Calculated results with some random noise added

## diamond (carbon), B-B pair (B_C–B_C)
approximate DFT-HSE06 results
(-/2-) level relative to the valence band maximum: 3.16 eV

## magnesium oxide, Na-vacancy pair (Na_Mg–V_O)
approximate DFT-HSE06 results
(+/0) level relative to the valence band maximum: 3.32 eV

## monoclinic zirconium dioxide, F-H pair (F_i–H_i)
approximate DFT-HSE06 results
remark: F_i–H_i can rearrange into a lower defect
(+/0) level relative to the valence band maximum: 1.07 eV

## 2H-tungsten diselenide, P-Re pair (P_Se–Re_W)
approximate DFT-HSE06 results
remark: the donor level of Re_W is probably too deep
E_bind (isolated defects minus complex) for p-type limit, E_F = E_v: 0.23 eV

## InGaZnO4 in P2/m, W on In's site next to interstitial O, an ordered alloy
approximate DFT-HSE06 results
remark: the host may rearrange around W_In–O_i(0)
(+/0) level relative to the valence band maximum: 2.53 eV

## GeO2 in P42/mnm, In migration by the vacancy mechanism, rutile, on Ge's site, paired with a vacancy of Ge, charge -5
approximate DFT-r2SCAN results
remark: The guest and the vacancy have formal charges of one sign, so they may repel, and be kept together only by the definition
migration barrier along [1 -1 0]: 2.77 eV

## β-gallium(III) oxide, migration of the F_O–V_O pair, q=+1
approximate DFT-r2SCAN results
migration barrier along [0 1 0]: 3.27 eV

## zinc selenide, In-vacancy pair (In_Zn–V_Zn)
approximate DFT-HSE06 results
E_bind (isolated defects minus complex) for (In_Zn–V_Zn)^{-} from In_Zn^{+} + V_Zn^{2-}: 0.71 eV

## monoclinic hafnia in P21/c, No. 14, S-S pair (S_O–S_O)
approximate DFT-HSE06 results
remark: the host may rearrange around S_O–S_O(+8); S_O–S_O(+8) may not be converged; a level of S_O–S_O may be missing
E_bind (isolated defects minus complex) for (S_O–S_O)^{8+} from S_O^{4+} + S_O^{4+}: -1.19 eV

## sphalerite (zinc sulphide), Ag-vacancy pair (Ag_Zn–V_Zn)
approximate DFT-HSE06 results
remark: Ag_Zn–v_Zn can rearrange into a lower defect
E_bind (isolated defects minus complex) for (Ag_Zn–V_Zn)^{3-} from Ag_Zn^{-} + V_Zn^{2-}: -0.82 eV

## hafnon (hafnium silicate), Si-vacancy pair (Si_Hf–V_Hf)
approximate DFT-HSE06 results
remark: the host may rearrange around Si_Hf–v_Hf(+3); the host may rearrange around Si_Hf–v_Hf(+2)
(3+/2+) level relative to the valence band maximum: 0.11 eV

## GaSb in F-43m, Sn migration by the interstitial mechanism, zinc-blende, charge +2
approximate DFT-r2SCAN results
migration barrier in all three dimensions: 1.34 eV

## indium phosphide, Si-vacancy pair (Si_In–V_In)
approximate DFT-HSE06 results
remark: Si_In–v_In(+1) can rearrange into a lower defect; the host may rearrange around Si_In–v_In(+1); Si_In–v_In can rearrange into a lower defect
(+/0) level relative to the valence band maximum: 0.23 eV

## aluminum arsenide, Si-vacancy pair (Si_Al–V_Al)
approximate DFT-HSE06 results
remark: Si_Al–v_Al can rearrange into a lower defect; v_Al can rearrange into a lower defect
E_bind (isolated defects minus complex) for (Si_Al–V_Al)^{-} from Si_Al^{+} + V_Al^{2-}: 0.72 eV

## 4H-silicon carbide, Cl-Ti pair (Cl_C–Ti_Si)
approximate DFT-HSE06 results
(+/0) level relative to the valence band maximum: 2.48 eV

## diamond cubic Si in Fd-3m, Zn on Si's site next to interstitial Li
approximate DFT-HSE06 results
(0/-) level's depth below the conduction band minimum: 1.58 eV

## aluminum nitride, S-S pair (S_N–S_N)
approximate DFT-HSE06 results
E_bind (isolated defects minus complex) for (S_N–S_N)^{0} from S_N^{0} + S_N^{0}: 0.2 eV

## zinc telluride, In diffusing interstitially, q=+3
approximate DFT-r2SCAN results
remark: In r2SCAN a form with the displaced host atom further from the guest, or the host further rearranged, lies up to 0.9 eV below the lowest compact form
migration barrier in all three dimensions: 0.66 eV

## sapphire (aluminum oxide), Ca-F pair (Ca_Al–F_O)
approximate DFT-HSE06 results
E_bind (isolated defects minus complex) for (Ca_Al–F_O)^{+} from Ca_Al^{0} + F_O^{+}: 0.45 eV

## zinc oxide, Si diffusing interstitially, q=+4
approximate DFT-HSE06 results
migration barrier within the (0 0 1) plane: 2.02 eV

## HZO in Pc, No. 7, C-Ga pair (C_O–Ga_Hf), alloy in an ordered configuration
approximate DFT-HSE06 results
E_bind (isolated defects minus complex) for (C_O–Ga_Hf)^{3-} from C_O^{2-} + Ga_Hf^{-}: 0.41 eV

## zircon-type ZrSiO4, La-P pair (La_Zr–P_Si)
approximate DFT-HSE06 results
(+/0) level relative to the valence band maximum: -0.21 eV

## hexagonal lanthana, migration of the B_La–V_La pair, q=-3
approximate DFT-r2SCAN results
migration barrier within the (0 0 1) plane: 1.57 eV

## cubic yttria, Al-Al pair (Al_Y–Al_Y)
approximate DFT-HSE06 results
(0/-) level relative to the valence band maximum: 5.59 eV